Calculated results with some random noise added

According to approximate HSE, the Ga_Al–Hf_Al center in θ-Al2O3 [C2/m] has a trap level Et − Ev (+/−) of 5.27 eV.